# ML estimates for real and hypothetical materials (not simulated directly)

ML-r2SCAN run on Zn4ScY (Immm) finished: transverse sound speed = 3.02 km/s